Q: What does ML-r2SCAN+rVV10 give for the (01-11) surface of BaSrPt2As2 (space group P-3m1, No. 164)?
A: The surface energy is 0.92 J m-2.

Q: What does ML-r2SCAN meta-GGA give for the (101) surface of La3Cu4Ge4 (space group Immm, No. 71)?
A: The surface energy is 1.15 J m-2.

Q: What does ML-r2SCAN+rVV10 give for the (11-23) surface of Sr3MoO6 (space group R3, No. 146)?
A: The surface energy is 1.02 J m-2.

Q: What does ML-r2SCAN meta-GGA give for the (11-2) surface of RaSmCrRuO6 (space group P21, No. 4)?
A: The surface energy is 1.26 J m-2.

Task: estimate the ML-r2SCAN meta-GGA result for the (001) surface of MgRh2Al3 (space group Cmcm).
Answer: surface energy 1.47 J m-2

Q: What does ML-r2SCAN meta-GGA give for the (041) surface of HfSn3O8 (space group Pmn21)?
A: The surface energy is 1.51 J m-2.

Q: What does ML-r2SCAN meta-GGA give for the (10-14) surface of Ra3CO (space group R-3m, No. 166)?
A: The surface energy is 0.25 J m-2.

Task: estimate the ML-r2SCAN meta-GGA result for the (1-10) surface of La8In7SbO24 (space group P-1, No. 2).
Answer: surface energy 0.97 J m-2

Task: estimate the ML-r2SCAN meta-GGA result for the (0001) surface of LuScO3 (space group P63cm, No. 185).
Answer: surface energy 1.20 J m-2

Task: estimate the ML-r2SCAN+rVV10 result for the (110) surface of La2Sc4Mo5W5O2 (space group I4/mmm, No. 139).
Answer: surface energy 2.30 J m-2

Task: estimate the ML-r2SCAN meta-GGA result for the (0001) surface of PtSNi (space group R-3m, No. 166).
Answer: surface energy 0.48 J m-2

Q: What does ML-r2SCAN meta-GGA give for the (10-12) surface of CsTi2TaS6 (space group P-6c2, No. 188)?
A: The surface energy is 0.32 J m-2.